Machine-learning estimates, not calculations

crystal & space group & case & theory & remark & result \\
\hline
Hf0.5Zr0.5O2 in hafnia's polar orthorhombic form, with Hf and Zr in alternate (001) planes & - & Sr_Hf substitutional defect adjacent to a single Te atom replacing O & ML-HSE06 & shallow levels aren't counted & ε(0/-2) − E_V 2.46 eV \\
monoclinic HfO2 & P21/c & nearest-neighbor pair of a Fe atom at an interstitial site and S replacing an O atom & ML-HSE06 & shallow levels aren't counted & transition level above valence band (+5/+4) 1.29 eV \\
4H-SiC & P63mc & Bi substituting for C and P occupying one C site side by side & ML-predicted HSE06 & - & binding energy (positive if they attract) (Fermi level at the valence band's top) -0.75 eV \\
2H-MoS2 & P63/mmc & complex of Nb replacing a Mo atom and Si at a Mo site & estimated HSE06 & - & association energy for Nb_Mo(-1) + Si_Mo(-1) → Nb_Mo–Si_Mo(-2) -0.4 eV \\
BeO & P63mc & interstitial C diffusion, wurtzite, charge +4 & ML-predicted r2SCAN & - & diffusion barrier 2.5 eV \\
α-Al2O3 & R-3c & Y_Al substitutional defect immediately neighbouring a single Li interstitial & ML-predicted HSE06 & - & Fermi-level-dependent binding energy at the valence band's top -0.28 eV \\
wurtzite AlN & - & complex of substitutional phosphorus on the nitrogen sublattice and an O_i interstitial & estimated HSE06 & shallow levels aren't counted & transition level above valence band (+2/+1) 1.27 eV \\
silicon & - & Be_Si-Fe_i pair & ML-HSE06 & - & binding energy (positive if they attract) (Be_Si(-2) + Fe_i(+1) → Be_Si–Fe_i(-1)) 1.2 eV \\